Properties predicted by machine learning for materials that may not exist (not calculations):

We ran ML-HSE06+SOC on the CdTe/ZnₓMg₁₋ₓTe (x = 0.375) interface, (110) orientation, at the in-plane lattice constant of Zn₀.₅Cd₀.₅Te and found that its estimated first layer's gap is 1.25 eV.